Estimates from a network trained on simulations for known or invented materials:

Q: What does ML-r2SCAN with HSE06's shift give for amorphous Ti₀.₄₄Ge₀.₃₂Te₀.₁₄Mg₀.₁O₁.₉ (remark: a learned potential made the glass; this method failed a lab check)?
A: The estimated Tauc gap is 4.1 eV.

Task: estimate the ML-r2SCAN with HSE06's shift result for amorphous Si₀.₆₁Ga₀.₁₆La₀.₁₅Y₀.₀₈O₁.₈₀₅ (remark: a learned potential made the glass; this method failed a lab check).
Answer: estimated Tauc gap 6.3 eV

Q: What does ML-r2SCAN with HSE06's shift give for amorphous Si88Ti12 oxynitride with 30% N (remark: a learned potential made the glass; this method failed a lab check)?
A: The estimated Tauc gap is 3.8 eV.

Q: What does ML-r2SCAN with HSE06's shift give for amorphous Si68Au23Al9 oxide (remark: a learned potential made the glass; this method failed a lab check)?
A: The estimated Tauc gap is 4.5 eV.

Q: What does ML-r2SCAN with HSE06's shift give for amorphous Zr57Sr23Al20 oxide (remark: a learned potential made the glass; this method failed a lab check)?
A: The estimated Tauc gap is 5.3 eV.

Q: What does ML-r2SCAN with HSE06's shift give for amorphous Ti52Hf48 oxide (remark: a learned potential made the glass; this method failed a lab check)?
A: The estimated Tauc gap is 4.2 eV.

Q: What does ML-r2SCAN with HSE06's shift give for amorphous Si68Y18Hf14 oxide (remark: a learned potential made the glass; this method failed a lab check)?
A: The estimated Tauc gap is 6.4 eV.

Task: estimate the ML-r2SCAN with HSE06's shift result for amorphous MgBTaOxNy (Mg:B:Ta = 66:18:16, O:N = 87:13) (remark: a learned potential made the glass; this method failed a lab check).
Answer: estimated Tauc gap 4.6 eV

Q: What does ML-r2SCAN with HSE06's shift give for amorphous Ta₀.₆Si₀.₃₅Na₀.₀₅O₂.₂₂₅ (remark: a learned potential made the glass; this method failed a lab check)?
A: The estimated Tauc gap is 4.9 eV.

Task: estimate the ML-r2SCAN with HSE06's shift result for amorphous Si₀.₇₇P₀.₁₇Ge₀.₀₆O₂.₀₈₅ (remark: a learned potential made the glass; this method failed a lab check).
Answer: estimated Tauc gap 6.6 eV

Q: What does ML-r2SCAN with HSE06's shift give for amorphous Sn5Ge6S85Si4 (remark: a learned potential made the glass; this method failed a lab check)?
A: The estimated Tauc gap is 2.1 eV.

Q: What does ML-r2SCAN with HSE06's shift give for amorphous HfSiZrOxNy (Hf:Si:Zr = 55:35:10, O:N = 60:40) (remark: a learned potential made the glass; this method failed a lab check)?
A: The estimated Tauc gap is 3.7 eV.

Task: estimate the ML-r2SCAN with HSE06's shift result for amorphous Ge12Te52Ga36 (remark: a learned potential made the glass; this method failed a lab check).
Answer: estimated Tauc gap 0.9 eV

Q: What does ML-r2SCAN with HSE06's shift give for amorphous Sb13Ge12Ag61Se14 (remark: a learned potential made the glass; this method failed a lab check)?
A: The estimated Tauc gap is 1.0 eV.

Task: estimate the ML-r2SCAN with HSE06's shift result for amorphous Ta₀.₈₆Si₀.₀₈Y₀.₀₆O₂.₄ (remark: a learned potential made the glass; this method failed a lab check).
Answer: estimated Tauc gap 4.7 eV

Task: estimate the ML-r2SCAN with HSE06's shift result for amorphous Al₀.₈₆La₀.₁₄O₁.₅ (remark: a learned potential made the glass; this method failed a lab check).
Answer: estimated Tauc gap 6.3 eV

Q: What does ML-r2SCAN with HSE06's shift give for amorphous Ta84La16 oxide (remark: a learned potential made the glass; this method failed a lab check)?
A: The estimated Tauc gap is 4.7 eV.

Q: What does ML-r2SCAN with HSE06's shift give for amorphous Ta₀.₅W₀.₃₁Zr₀.₁₂Si₀.₀₇O₂.₅₆ (remark: a learned potential made the glass; this method failed a lab check)?
A: The estimated Tauc gap is 4.3 eV.

Q: What does ML-r2SCAN with HSE06's shift give for amorphous Si₀.₆Ca₀.₂₇P₀.₁₃O₁.₇₉₅ (remark: a learned potential made the glass; this method failed a lab check)?
A: The estimated Tauc gap is 6.9 eV.

Task: estimate the ML-r2SCAN with HSE06's shift result for amorphous Si₀.₅₁Zn₀.₂₆Ba₀.₂₃O₁.₅₁ (remark: a learned potential made the glass; this method failed a lab check).
Answer: estimated Tauc gap 4.8 eV

Task: estimate the ML-r2SCAN with HSE06's shift result for amorphous Hf₀.₉₆Ca₀.₀₄O₁.₉₆ (remark: a learned potential made the glass; this method failed a lab check).
Answer: estimated Tauc gap 5.5 eV

Q: What does ML-r2SCAN with HSE06's shift give for amorphous Si₀.₅₈Al₀.₂₃B₀.₁₉O₁.₇₉ (remark: a learned potential made the glass; this method failed a lab check)?
A: The estimated Tauc gap is 7.1 eV.

Task: estimate the ML-r2SCAN with HSE06's shift result for amorphous Ge₀.₀₇Sb₀.₄₅Se₀.₄₈ (remark: a learned potential made the glass; this method failed a lab check).
Answer: estimated Tauc gap 0.8 eV

Q: What does ML-r2SCAN with HSE06's shift give for amorphous Ge₀.₂₃As₀.₂₄Te₀.₂₆Se₀.₂₇ (remark: a learned potential made the glass; this method failed a lab check)?
A: The estimated Tauc gap is 0.9 eV.

Q: What does ML-r2SCAN with HSE06's shift give for amorphous Ni61Y25La14 oxide (remark: a learned potential made the glass; this method failed a lab check)?
A: The estimated Tauc gap is 4.1 eV.

Task: estimate the ML-r2SCAN with HSE06's shift result for amorphous Y₀.₅₈B₀.₂₂Si₀.₂O₁.₆ (remark: a learned potential made the glass; this method failed a lab check).
Answer: estimated Tauc gap 6.1 eV

Q: What does ML-r2SCAN with HSE06's shift give for amorphous Ag₀.₂₃Te₀.₇₇ (remark: a learned potential made the glass; this method failed a lab check)?
A: The estimated Tauc gap is 0.4 eV.

Task: estimate the ML-r2SCAN with HSE06's shift result for amorphous Si54Ti31La15 oxide (remark: a learned potential made the glass; this method failed a lab check).
Answer: estimated Tauc gap 4.6 eV

Task: estimate the ML-r2SCAN with HSE06's shift result for amorphous Zr₀.₃₆Hf₀.₃₃Y₀.₃₁O₁.₈₄₅ (remark: a learned potential made the glass; this method failed a lab check).
Answer: estimated Tauc gap 5.3 eV

Q: What does ML-r2SCAN with HSE06's shift give for amorphous Si₀.₄Ba₀.₃₁Zr₀.₂₄Ti₀.₀₅O₁.₆₉ (remark: a learned potential made the glass; this method failed a lab check)?
A: The estimated Tauc gap is 5.0 eV.

Task: estimate the ML-r2SCAN with HSE06's shift result for amorphous Cr77Ba23 oxide (remark: a learned potential made the glass; this method failed a lab check).
Answer: estimated Tauc gap 3.9 eV

Q: What does ML-r2SCAN with HSE06's shift give for amorphous P₀.₈₆Y₀.₁₄O₂.₃₆ (remark: a learned potential made the glass; this method failed a lab check)?
A: The estimated Tauc gap is 7.2 eV.